At the ML-r2SCAN+rVV10 level, CoRuC [Pmma, orthorhombic] shows a formation energy of 0.20 eV per atom.